Estimates, from a fitted model

# ML-estimated formation enthalpy [eV/atom]; ML-estimated atomic volume [Å³]; ML-estimated T_m [kelvins]; ML-estimated total thermal conductivity [W m⁻¹ K⁻¹]
FeLaS3 = -1.56 21 1500 1.6
ErEuO3 = -3.74 14.1 2500 4.1
Cs3N = -0.11 44 570 0.77
Sc2Yb = -0.06 30 1300 6.2
Hf2O9P2 (No. 64) = -3.23 12.7 2000 7.6
Ge3La = -0.58 22 1400 18
Cl2ErI = -2.25 34 1100 1.3
copper(II) iodide = -0.23 32 650 1.5
Rb2S9Si4 = -1.10 25 940 1.6
Nd2Pt = -0.85 27 1500 4.8
Pd2Pt = -0.02 14.8 1800 68
NiSr = -0.04 27 1000 7.8
SnB2O5 = -2.38 9.0 1500 10
Co0.95Dy0.05As2.92 = -0.28 17.2 1300 9
In0.95Ga0.05P = -0.35 25 1300 23
bromine monofluoride = -0.58 22 250 1.3
MnNi2Si = -0.44 11.7 1500 27
Cu3BiS4 = -0.29 20 950 1.8
Cl7Sb6 = -0.62 30 480 1.0
V0.08Cr0.92N0.97 (No. 225) = -0.76 8.6 2200 13
HoTaSe4 = -1.33 24 1600 1.4
Os2Y5 = -0.25 26 1500 1.6
FNSn = -1.10 13.3 1400 13
Mg3Mo2O9 = -2.49 13.7 1400 3.0
F12K2LiSiTa = -3.37 14.1 640 1.1
CaH2Cl2O = -1.93 15.8 680 1.6
As2B13 = -0.24 9.2 2300 57
Li2Zn11 = -0.16 15.1 820 80
Fe3Mo = 0.02 12.3 1700 16
C3Co7 = 0.09 9.3 1300 9
YGe12 = -0.12 20 850 14
La3O4 = -3.71 16.9 2400 6.1